Rough figures, taken from calculations and perturbed at random

crystal, symmetry, system, functional, (+/2+) level relative to the valence band maximum [eV]
monoclinic HfO2, P21/c, F on O's site next to Nb on Hf's site, approximate HSE06 hybrid DFT, 3.78